Surrogate-model predictions

[ML-estimated r²SCAN+rVV10] Pm3̄m HoHg(110)/Pm3̄m VRh₃(100): work of separation = 3.66 J/m2
[ML-estimated r²SCAN+rVV10] P6₃/mmc Hf(101̄1)/P6₃/mmc MoS₂(0001) (remark: this method failed a lab check: work of separation): work of separation = 2.64 J/m2
[ML-estimated r²SCAN+rVV10] Pm3̄m Sc₃InN(110)/F4̄3m TaRuSb(100) (remark: this method failed a lab check: work of separation): work of separation = 2.18 J/m2
[ML-estimated r²SCAN+rVV10] P-3m1 Zr5Te6(10-11) on I-4 ZnAl2Te4(100) (remark: this method failed a lab check: work of separation): work of separation = 0.62 J/m2
[ML-estimated r²SCAN+rVV10] Pt(111) bonded to C(111) (diamond type) (remark: this method failed its lab check): work of separation = 2.05 J/m2
[ML-estimated r²SCAN+rVV10] Cmcm Fe₃Al₂Si₄(010)/Fm3̄m SnF₃(110) (remark: this method failed a lab check: work of separation): work of separation = 2.09 J/m2
[ML-estimated r²SCAN+rVV10] Pm3̄m LaSn₃(110)/P3̄m1 SiTe₂(101̄0): work of separation = 1.12 J/m2
[ML-estimated r²SCAN+rVV10] Pm3̄m MgAu(100)/P3̄m1 Ho₂O₂Se(0001) (remark: this method failed a lab check: work of separation): work of separation = 1.38 J/m2
[ML-estimated r²SCAN+rVV10] Fm-3m LaSe(100) on I-42m Cu2ZnGeSe4(001) (remark: this method failed a lab check: work of separation): work of separation = 1.24 J/m2
[ML-estimated r²SCAN+rVV10] Fm3̄m Ir₂P(110)/P4₁32 Mo₃Al₂C(110): work of separation = 4.26 J/m2
[ML-estimated r²SCAN+rVV10] P3̄m1 Ni₂In₃(0001)/P6₃/mmc CuS(0001): work of separation = 1.41 J/m2
[ML-estimated r²SCAN+rVV10] I4/mmm Y₂BiO₂(101)/Fm3̄m Pt(111): work of separation = 2.19 J/m2
[ML-estimated r²SCAN+rVV10] Pm3̄m BaNbO₃(100)/P6₃/mmc Ti₂GaC(0001): work of separation = 2.8 J/m2
[ML-estimated r²SCAN+rVV10] Fm3̄m CsF(100)/Pnma ThS₂(001): work of separation = 0.86 J/m2
[ML-estimated r²SCAN+rVV10] Fm-3m CaF2(110) on P-4m2 InGaSb2(100) [zincblende (110)]: work of separation = 0.3 J/m2
[ML-estimated r²SCAN+rVV10] Fm3̄m NbN(100)/Fm3̄m La(111): work of separation = 2.4 J/m2
[ML-estimated r²SCAN+rVV10] P6₃/m Nb₃Se₄(112̄0)/P4/mbm Hf₃Si₂(100): work of separation = 1.95 J/m2
[ML-estimated r²SCAN+rVV10] Fd3̄m LaMg₂(100)/Fm3̄m VN(100): work of separation = 1.65 J/m2
[ML-estimated r²SCAN+rVV10] I4₁md TaP(101)/Cmcm InI(001) (remark: this method failed a lab check: work of separation): work of separation = 0.95 J/m2
[ML-estimated r²SCAN+rVV10] Fm3̄m Cu(100)/P3̄1c Ti₆O(0001): work of separation = 4.29 J/m2
[ML-estimated r²SCAN+rVV10] P6₃/mmc Ta₃AlC₂(0001)/Pm3̄m TmTl(100): work of separation = 3.42 J/m2
[ML-estimated r²SCAN+rVV10] P6₄22 TaSi₂(101̄1)/Fm3̄m LaMg₃(111): work of separation = 2.8 J/m2
[ML-estimated r²SCAN+rVV10] Fm3̄m AcH₂(110)/R3̄c Ga₂O₃(0001) (remark: this method failed a lab check: work of separation): work of separation = 2.1 J/m2
[ML-estimated r²SCAN+rVV10] P6/mmm CoSn(20-21) on Pna21 MgSiN2(100) (remark: this method failed a lab check: work of separation): work of separation = 1.44 J/m2
[ML-estimated r²SCAN+rVV10] P4₂/mnm Bi₂MgO₆(110)/Fd3̄m C(110): work of separation = 2.75 J/m2
[ML-estimated r²SCAN+rVV10] Fm3̄m Co₂FeAl(100)/Pbam Ru₅Si₃(100): work of separation = 4.31 J/m2
[ML-estimated r²SCAN+rVV10] Pm3̄m BaNbO₃(110)/Cmcm YSi(010): work of separation = 1.53 J/m2
[ML-estimated r²SCAN+rVV10] P6₃/mmc Hf(101̄1)/Im3̄m Li(111): work of separation = 1.8 J/m2
[ML-estimated r²SCAN+rVV10] I4/m Hf₅Te₄(110)/Pm3̄m TlCl(100) (remark: this method failed a lab check: work of separation): work of separation = 0.34 J/m2
[ML-estimated r²SCAN+rVV10] P3̄m1 SrMg₂Bi₂(0001)/P6₃/mmc GaSe(0001): work of separation = 0.25 J/m2
[ML-estimated r²SCAN+rVV10] Fm3̄m Pt(110)/P1̄ Ca₂V₂O₇(001) (remark: this method failed a lab check: work of separation): work of separation = 1.26 J/m2
[ML-estimated r²SCAN+rVV10] Ir(111) bonded to Mo-terminated cubic perovskite-type SrMoO₃(001) (remark: this method has passed no lab check, and failed one on pairs that react): work of separation = 2.8 J/m2